Machine-learning estimates, not calculations

| compound | method | remark | work of separation W_sep [J/m²] |
|---|---|---|---|
| bcc niobium(110)/hexagonal molybdenum ditelluride (0001) | estimated r²SCAN+rVV10 | this method failed a lab check: work of separation | 1.51 |